an ML model of a dielectric-dependent hybrid + SOC predicts that LaInO3/K0.5Ag0.5Ta0.25Nb0.75O3 on BaTiO3(001) (remark: this method failed a lab check) has a band offset VBM(LaInO3) − VBM(K0.5Ag0.5Ta0.25Nb0.75O3) of -0.15 eV. ML-r²SCAN gives monoclinic Ba3LaGe2Mo2N8 (#8) a predicted energy band gap of 0.00 eV. ML-r2SCAN+rVV10 with HSE06 band edges gives I-42d CuGaTe2(110) on R-3m Ba3V2O8(01-15) a band offset VBM(CuGaTe2) − VBM(Ba3V2O8) of 3.76 eV. ML-r²SCAN predicts that a (001)-oriented tetragonal Sc12Zn3Ga4Os12Au surface (#82) has an electron work function of 3.74 eV.